Q: What does ML-BEEF-vdW, on RPBE's structures give for a (1 1 -2)-oriented AlGa<sub>5</sub> surface (space group C2/m)?
A: The adsorption energy of CO by BEEF-vdW is -0.27 eV.

Q: What does ML-HSE give for a vacant germanium site in Cu<sub>2</sub>GeMgS<sub>3</sub>Te (space group Cm) (remark: further charges may be stable)?
A: The transition level above valence band (0/-1) is 0.92 eV.

Q: What does ML-r²SCAN give for the As–Zn antisite pair in orthorhombic zinc monoarsenide (charge: 0)?
A: The energy to exchange two nearby atoms is 2.32 eV.

Q: What does ML-r2SCAN+D3 give for GeAsSeS glass (atomic ratio Ge:As:Se:S = 4:46:45:5) (remark: a learned potential made the glass)?
A: The formation energy is -0.02 eV/atom.